Estimates from a network trained on simulations for possibly hypothetical materials (not first-principles results).

formula	functional	remark	mass density (ρ) [g/cm3]
non-crystalline hafnium zirconium oxynitride (Hf<sub>0.77</sub>Zr<sub>0.23</sub>O<sub>1.405</sub>N<sub>0.396</sub>)	ML-r2SCAN+rVV10	a learned potential made the glass	8.84
a-Ni<sub>0.55</sub>Fe<sub>0.27</sub>B<sub>0.12</sub>Hf<sub>0.06</sub>	ML-r2SCAN meta-GGA	a learned potential made the glass	8.99
non-crystalline Sc<sub>0.61</sub>Zr<sub>0.22</sub>Nb<sub>0.17</sub>O<sub>1.78</sub>	ML-r2SCAN+rVV10	a learned potential made the glass	4.52
amorphous Si69Y22Cu9 oxynitride with 62% N	ML-r2SCAN+rVV10	a learned potential made the glass	3.67
non-crystalline In<sub>0.37</sub>Si<sub>0.3</sub>Y<sub>0.21</sub>Ge<sub>0.12</sub>O<sub>1.71</sub>	ML-r2SCAN+rVV10	a learned potential made the glass	4.91
non-crystalline Ca<sub>0.62</sub>Si<sub>0.24</sub>Sn<sub>0.14</sub>O<sub>1.38</sub>	ML-r2SCAN+rVV10	a learned potential made the glass	3.50
non-crystalline Sn<sub>0.43</sub>Ga<sub>0.29</sub>Sc<sub>0.28</sub>O<sub>1.71</sub>	ML-r2SCAN+rVV10	a learned potential made the glass	5.58
non-crystalline Ge<sub>0.5</sub>Se<sub>0.21</sub>Te<sub>0.15</sub>As<sub>0.14</sub>	ML-r2SCAN+rVV10	a learned potential made the glass	5.08
non-crystalline Ti<sub>0.51</sub>La<sub>0.29</sub>Si<sub>0.2</sub>O<sub>1.86</sub>	ML-r2SCAN+rVV10	a learned potential made the glass	4.46
a-Co<sub>0.87</sub>B<sub>0.07</sub>Fe<sub>0.06</sub>	ML-r2SCAN meta-GGA	a learned potential made the glass	8.65
non-crystalline As<sub>0.56</sub>Te<sub>0.36</sub>Sn<sub>0.08</sub>	ML-r2SCAN+rVV10	a learned potential made the glass	5.39
non-crystalline Hf<sub>0.74</sub>Mg<sub>0.11</sub>Ga<sub>0.1</sub>In<sub>0.05</sub>O<sub>1.81</sub>	ML-r2SCAN+rVV10	a learned potential made the glass	8.55
amorphous Si66Ba26B8 oxide	ML-r2SCAN+rVV10	a learned potential made the glass	3.30
non-crystalline Al<sub>0.61</sub>Si<sub>0.29</sub>Sr<sub>0.1</sub>O<sub>1.59</sub>	ML-r2SCAN+rVV10	a learned potential made the glass	2.99
amorphous Si86Mo14 oxide	ML-r2SCAN+rVV10	a learned potential made the glass	2.60
non-crystalline La<sub>0.43</sub>Te<sub>0.25</sub>Sb<sub>0.21</sub>As<sub>0.11</sub>	ML-r2SCAN+rVV10	a learned potential made the glass	6.10
amorphous Co48Fe19Al21Si12	ML-r2SCAN meta-GGA	a learned potential made the glass	6.78
non-crystalline Y<sub>0.38</sub>Si<sub>0.35</sub>B<sub>0.27</sub>O<sub>1.68</sub>	ML-r2SCAN+rVV10	a learned potential made the glass	3.55
amorphous Ge49S22Te18Se11	ML-r2SCAN+rVV10	a learned potential made the glass	4.61
non-crystalline Te<sub>0.62</sub>Zr<sub>0.38</sub>O<sub>x</sub>	ML-r2SCAN+rVV10	a learned potential made the glass	5.28
non-crystalline Sn<sub>0.52</sub>Ga<sub>0.3</sub>Zn<sub>0.18</sub>O<sub>1.67</sub>	ML-r2SCAN+rVV10	a learned potential made the glass	6.14
non-crystalline Ti<sub>0.66</sub>La<sub>0.27</sub>Si<sub>0.07</sub>O<sub>1.86</sub>	ML-r2SCAN+rVV10	a learned potential made the glass	4.62
a-Ni<sub>0.58</sub>W<sub>0.24</sub>Zr<sub>0.18</sub>	ML-r2SCAN meta-GGA	a learned potential made the glass	11.37
non-crystalline Se<sub>0.62</sub>Sn<sub>0.19</sub>As<sub>0.14</sub>Si<sub>0.05</sub>	ML-r2SCAN+rVV10	a learned potential made the glass	4.69